Machine-learning estimates

Calculations on the actinium dysprosium selenide AcDy$_{15}$Se$_{16}$ (No. 164) with ML-r²SCAN+rVV10 (remark: 4f moments left out) yield a total magnetic moment per atom of 0.000 μ_B/atom.